Q: What does ML-HSE give for orthorhombic RbBi3O4Br2 (space group Amm2, No. 38)?
A: The clamped-ion dielectric permittivity ε(∞) is 4.58.

Q: What does ML-HSE give for rhombohedral Fe6IrO12 (space group R-3, No. 148)?
A: The clamped-ion dielectric permittivity ε(∞) is 7.58.

Task: estimate the ML-HSE result for trigonal Sr3HfSn2O9 (space group P-3m1, No. 164).
Answer: clamped-ion dielectric permittivity ε(∞) 3.73

Q: What does ML-HSEsol give for monoclinic Si2Ge2BPC4 (space group C2, No. 5)?
A: The clamped-ion dielectric permittivity ε(∞) is 7.47.

Task: estimate the ML-r2SCAN and r2SCAN+rVV10 result for tetragonal KCaSb (space group P4/nmm, No. 129).
Answer: clamped-ion dielectric permittivity ε(∞) 5.47

Task: estimate the ML-HSE result for monoclinic NaSc(CO3)2 (space group Cm, No. 8).
Answer: clamped-ion dielectric permittivity ε(∞) 2.64

Task: estimate the ML-r²SCAN result for rhombohedral CdGe6Te7 (space group R3m, No. 160).
Answer: r2SCAN-calculated ε_inf 30.4

Q: What does ML-r²SCAN give for rhombohedral RbBrO3 (space group R3m, No. 160)?
A: The clamped-ion dielectric permittivity ε(∞) is 2.73.

Q: What does ML-HSE give for Bi4V2O11 (space group Cm)?
A: The clamped-ion dielectric permittivity ε(∞) is 4.96.

Task: estimate the ML-HSE result for triclinic Na2Zr12O25 (space group P1, No. 1).
Answer: clamped-ion dielectric permittivity ε(∞) 4.03

Q: What does ML-r²SCAN give for orthorhombic Mg3BeIn4Si4C9 (space group Cmcm, No. 63)?
A: The r2SCAN-calculated ε_inf is 8.3.

Q: What does ML-r²SCAN give for orthorhombic Rb2Zn(N3)4 (space group Pca2_1, No. 29)?
A: The r2SCAN-calculated ε_inf is 2.57.

Q: What does ML-r²SCAN give for triclinic LiCd2In5Te2Se14 (space group P1, No. 1)?
A: The r2SCAN-calculated ε_inf is 7.90.

Task: estimate the ML-HSE result for orthorhombic Sr3La2Cr2Ti3O15 (space group Cmmm, No. 65).
Answer: clamped-ion dielectric permittivity ε(∞) 5.12

Q: What does ML-HSE give for Sr3ZnC2O6 (space group P-6m2)?
A: The clamped-ion dielectric permittivity ε(∞) is 3.00.

Task: estimate the ML-HSE result for TlSrBiTeO6 (space group F-43m).
Answer: clamped-ion dielectric permittivity ε(∞) 5.08